Estimated by a model fitted to DFT

With ML-r²SCAN+rVV10, we obtain for oP10-CrB4(001) with a CrB-type NiB(110) overlayer an ideal work of separation (W_sep) of 3.72 J/m².
With ML-r²SCAN+rVV10, we obtain for chalcopyrite MgGeP2(001) with a rhombohedral RbErO2(0001) overlayer an ideal work of separation (W_sep) of 0.44 J/m².